compound; symmetry; system; method; remark; result
amorphous BaGeS (atomic ratio Ba:Ge:S = 13:6:81); -; -; ML-r2SCAN+rVV10; a learned potential made the glass; formation energy E_f -0.41 eV atom⁻¹
Ni(111) on SiC(10−10) (4H structure); -; -; ML-r2SCAN+rVV10 with HSE06 band edges; -; electron barrier height 1.76 eV
Pm-3m VTc(100) on R-3c Al2O3(0001); -; -; ML-r2SCAN+rVV10 with HSE06 band edges; this method failed a lab check; electron barrier height 3.64 eV
bilayer YAgP2S6; -; -; ML-r2SCAN+rVV10; this method failed a lab check; reversible work of separation per unit interface area 0.235 J/m²
tetragonal Al6Ag6Te9SeS2; #129; -; ML-r2SCAN; -; G-modulus 16.9 GPa
PrHg(110) on KPrO2(10-14); -; -; ML-r2SCAN+rVV10; this method failed a lab check; work of separation (WoS) 0.94 J/m²
monoclinic Al2Ga4Si3Se3; #4; (001) face, from the bulk band edges; ML-HSE06; -; valence band maximum below the vacuum level 5.48 eV
cubic Ti3Au; #223; -; ML-r2SCAN; -; enthalpy of formation -0.39 eV atom⁻¹
cubic ZrFeP; #216; (331) face; ML-r2SCAN; -; workfunction 3.58 eV
Sc2S3; P-1; O on S's site; ML-HSE06; further charges may be stable; (+1/0) thermodynamic transition level above the valence band edge 0.01 eV
orthorhombic AgMgInSe3; #21; Va_In; ML-r2SCAN+rVV10 with HSE06 band edges; further charges may be stable; (0/−1) thermodynamic transition level above the valence band edge 0.61 eV
tetragonal AgMg2InS4; #121; Sn_In, in the growth that favours it most; ML-r2SCAN with HSE06 band edges; further charges may be stable; defect formation energy with EF halfway between the VBM and CBM 0.37 eV
orthorhombic YAl2V3O12; #60; vanadium interstitial; ML-r2SCAN with HSE06 band edges; further charges may be stable; (+1/0) thermodynamic transition level above the valence band edge 3.44 eV
Bi2CuS; Cmcm; -; ML-HSE06; -; estimated E_gap 0.00 eV
tetragonal PdPb2; #140; (211) face; ML-r2SCAN+rVV10; -; surface energy per unit area 0.70 J/m²
tetragonal Sr2CuH7; #113; -; ML-HSE06; -; estimated E_gap 2.35 eV